{"compound": "AlO1.71Sn0.19/Ge insulator-semiconductor interface", "method": "ML-r2SCAN with hybrid band edges", "remark": "a learned potential made the glass; this method failed a lab check", "electron tunneling barrier [eV]": 1.48}
{"compound": "K3TlBi2S6", "space_group": "C2/m", "method": "ML-r2SCAN+rVV10", "mh [m₀]": 1.42}
{"compound": "Ta2O3N", "space_group": "Pn-3m", "method": "ML-DFT-PBEsol", "K0 [GPa]": 263}
{"compound": "NbAuMo2", "space_group": "P4/mmm", "method": "ML-DFT-r2SCAN", "ħω_p [eV]": 5.54}
{"compound": "TbY4Al2Mo6Se10", "space_group": "Cmcm", "method": "ML-DFT-HSE06", "remark": "4f levels left out", "predicted electronic band gap [eV]": 0.00}
{"compound": "Re3Lu on a ZrO2 substrate", "method": "ML-DFT-r2SCAN", "remark": "a learned potential made the glass", "unrelaxed interfacial separation energy per unit area [J/m2]": 3.73}
{"compound": "CaS2 (calcium disulfide)", "space_group": "Imma", "system": "neutral V_S, S-rich conditions", "method": "ML-DFT-r2SCAN", "energy of formation [eV]": 0.46}
{"compound": "LaZr on an Al2O3 substrate", "method": "ML-DFT-r2SCAN", "remark": "a learned potential made the glass; this method failed a lab check", "EWF [eV]": 3.43}
{"compound": "interface of In0.4375Al0.5625As0.25P0.75 with In0.1875Ga0.8125As0.25P0.75 (substrate: GaAs(001))", "method": "ML-HSE06 + spin-orbit coupling", "remark": "this method failed a lab check", "valence band lineup (In0.4375Al0.5625As0.25P0.75 measured from In0.1875Ga0.8125As0.25P0.75) [eV]": -0.34}
{"compound": "TiNi on ZnTe(001)", "method": "ML-DFT-r2SCAN", "interface energy per unit area [J/m2]": 0.58}
{"compound": "amorphous SiO2/HfO2 with a mixed-oxide dipole layer (75% Pm, 25% Na)", "method": "ML-DFT-r2SCAN", "remark": "a learned potential made the glass; this method failed a lab check; the HfO2 is largely crystalline", "Vth change [V]": -0.908}
{"compound": "(103) RePb2 surface", "space_group": "Fddd", "method": "an ML model of the study of adsorption in HSE06 (starting from r2SCAN's structures)", "adsorption energy E_ads of H at the HSE06 level [eV]": -0.39}
{"compound": "I4mm BaSrTi2O6 (110) [perovskite (100)] with an I41/amd YVO4 (100) overlayer", "method": "ML-r2SCAN+rVV10 with HSE06 band edges", "valence band lineup (YVO4 measured from BaSrTi2O6) [eV]": -1.05}
{"compound": "silicon-carbon glass (66 at.% Si and 34 at.% C, 2.637 g/cc)", "method": "ML-r2SCAN+rVV10", "remark": "a learned potential made the glass", "elastic modulus [GPa]": 196}
{"compound": "amorphous P14Sn4Se82", "method": "ML-r2SCAN+rVV10", "remark": "a learned potential made the glass", "formation energy [eV/atom]": 0.02}
{"compound": "K14Na2Pr7GdO32", "space_group": "C2/c", "method": "ML-DFT-r2SCAN", "remark": "without LO-TO splitting", "highest optical phonon frequency at Γ [cm-1]": 942}